Fm-3m Pt(100) on P42/mnm SnO2(100), fit 3
functional: ML-r2SCAN+rVV10
remark: this method failed a lab check
work of separation: 1.6 J/m²

Cu$_2$CsH$_3$P$_2$O$_8$F$_2$ in No. 12, (001) surface plane
functional: ML-DFT (r2SCAN)
ionization energy: 5.7 eV

amorphous 61SrO·29ZrO$_2$·10HfO$_2$
functional: ML-r2SCAN+rVV10
remark: a learned potential made the glass
formation energy: -3.4 eV/atom

amorphous 75.8GeO$_2$·24.2Ta$_2$O$_5$
functional: ML-DFT (r2SCAN)
remark: a learned potential made the glass
static dielectric constant: 10

K6NdTe2At12Br5 in Pmmn
functional: ML-r2SCAN+rVV10
electron effective mass: 0.7 electron masses

nickel indium sulfide Ni$_4$InS$_3$ in No. 44
functional: ML-DFT (r2SCAN)
plasma frequency: 2.4 eV

InCdMg$_5$NaO$_8$ in No. 1
functional: ML-DFT (r2SCAN)
hole mass: 2.1 m_e

Ag2CdGeSSe3 in Cm
functional: ML-r2SCAN+rVV10
hole mass: 0.7 m_e

gadolinium iron germanide GdFe$_3$Ge$_2$ in No. 194, (0001) surface plane
functional: ML-RPBE
adsorption energy of O by RPBE: -2.1 eV

TeMo$_2$O$_6$ in No. 146
functional: ML-hybrid DFT (HSE06)
electronic permittivity: 7.3

amorphous Si$_{0.81}$Y$_{0.1}$Ti$_{0.09}$O$_{1.442}$N$_{0.338}$
functional: an ML model of a learned potential
density: 2.8 g/cm³

yttrium aluminum oxide Y$_3$AlO$_6$ in No. 36, hydrogen incorporated on the oxygen sublattice
functional: ML-r2SCAN with HSE06 band edges
remark: further charges may be stable
transition level above valence band (0/-1): 4.8 eV

strontium indium phosphide Sr$_3$In$_2$P$_4$ in No. 15
functional: ML-r2SCAN and r2SCAN+rVV10
static dielectric constant: 17

Al$_{16}$PdSr$_7$Te$_{16}$Se$_{16}$ in No. 5, (20$\bar{1}$) surface plane
functional: ML-DFT (r2SCAN)
surface energy: 0.4 J/m²

single-layer Bi$_2$Te$_3$ supported on Ti(10$\bar{1}$0)
functional: ML-r2SCAN+rVV10
unrelaxed work of separation: 4.4 J/m²

CsW(O2)F5 in Cm
functional: ML-r2SCAN+rVV10
hole mass: 27 m_e

amorphous 46Ga$_2$O$_3$·41.3ZnO·12.7In$_2$O$_3$
functional: ML-r2SCAN+rVV10
remark: a learned potential made the glass
density: 5.6 g/cm³

gallium bromide GaBr$_2$ in No. 52
functional: ML-r2SCAN+rVV10
hole mass: 2.5 m_e

ordered Li₀.₂Rb₀.₈F in I4/m
functional: ML-r2SCAN+rVV10
shear modulus: 16 GPa

scandium vanadium oxide Sc$_2$V$_3$O$_8$ in No. 59, vacancy on the vanadium sublattice, growth conditions most conducive to defect formation
functional: ML-r2SCAN with HSE06 band edges
remark: further charges may be stable
formation energy with Fermi level in mid gap: 1.4 eV

Cd$_7$Zr$_3$Ge$_7$O$_{28}$ in No. 14, neutral vacancy on the oxygen sublattice, O-rich
functional: ML-DFT (r2SCAN)
formation energy: 1.6 eV

intermetallic Ca$_3$Rh$_2$In$_2$ in No. 57
functional: ML-r2SCAN+rVV10
predicted band gap: 0.0 eV

TeNd$_2$Tc$_3$Nb$_9$ in No. 107, (101) surface plane
functional: ML-DFT (r2SCAN)
surface energy: 1.8 J/m²

barium palladium molybdenum telluride Ba$_2$PdMoTe$_4$ in No. 132, (102) surface plane
functional: ML-DFT (r2SCAN)
work function: 4.0 eV

intermetallic Zr$_9$Al$_{20}$Ga$_3$ in No. 30
functional: ML-DFT (r2SCAN)
bulk modulus: 111 GPa

crystalline Zr$_3$TiN$_4$ electrode on a-ZrO$_2$, interfacial oxygen 2 nm⁻²
functional: ML-DFT (r2SCAN)
remark: a learned potential made the glass
unrelaxed work of separation: 4.3 J/m²

SnCd$_2$SiAs$_4$ in No. 82, copper incorporated on the silicon sublattice
functional: an ML model of the study of a defect (r2SCAN+rVV10, against HSE06's band edges)
remark: further charges may be stable
defect's formation energy in mid-gap, under the growth that favours it: 1.6 eV

intermetallic La$_2$Rh$_2$Ag in No. 127, (110) surface plane
functional: ML-DFT (r2SCAN)
work function: 3.2 eV

rhodium zinc boride Rh$_7$Zn$_5$B$_3$ in No. 51
functional: ML-DFT-PBEsol
bulk modulus: 216 GPa

sodium magnesium cadmium silicide Na$_8$Mg$_3$CdSi$_4$ in No. 15
functional: ML-DFT (r2SCAN)
hole mass: 0.7 m_e

bilayer HgAl2Te4
functional: ML-r2SCAN+rVV10
remark: this method failed a lab check
work of separation: 0.27 J/m²

strontium aluminum arsenide Sr$_3$AlAs$_3$ in No. 64, selenium incorporated on the arsenic sublattice, growth conditions most conducive to defect formation
functional: ML-r2SCAN+rVV10 with HSE06 band edges
remark: further charges may be stable
formation energy with Fermi level in mid gap: 0.5 eV